These calculated values have been blurred a little, so none is exact.

The approximate r2SCAN (VASP, relaxed, k points: 4, spin orbit: False) prediction for the segregation energy relative to the bulk of the Si0.5Ge0.5/amorphous Ti0.62(Si,Ge)0.38 interface (sample 1) with In in place of Si at site 1 of layer 3 (neighboring atoms: 2 Ge and 2 Si) is about -0.28 eV.
Modelling S_P at the In0.5Al0.5P/In0.5Ga0.5P(001) interface (1.55×10¹⁴ cm⁻²) with approximate r2SCAN, one finds that the segregation energy from bulk In0.5Al0.5P is 0.0 eV.
The approximate HSE06 data give the pairing energy (Ge_Al^{+} + Va_Al^{0} ⇌ (Ge_Al–Va_Al)^{+}, energy released on pairing) for a germanium–vacancy defect pair (Ge_Al–Va_Al) in alpha-Al2O3 (remark: Ge_Al–v_Al can rearrange into a lower defect; v_Al can rearrange into a lower defect) as 0.6 eV.
[approximate r2SCAN] The energy of the lowest-lying structure found with net charge -2 and pair distance 5.44 Å, referenced to the closest pair for Na on Cd's site next to P on Te's site in zinc-blende CdTe (F-43m) is -0.41 eV.
